crystal	symmetry	case	theory	remark	result
orthorhombic nitrosyl tetrafluoroborate	P2_12_12_1, orthorhombic	(101) slab	ML-r2SCAN	-	surface formation energy 0.18 J/m²
monoclinic Co3As14P2Pt3	P2/c, monoclinic	-	ML-r2SCAN	-	bulk modulus 132 GPa
glassy Ti33P36Si31	-	-	ML-r2SCAN	a learned potential made the glass	formation energy per atom -0.49 eV/atom
orthorhombic CuSe5O2N2Ni3Br	Pmc2_1, orthorhombic	-	ML-HSE06	-	predicted energy gap 1.56 eV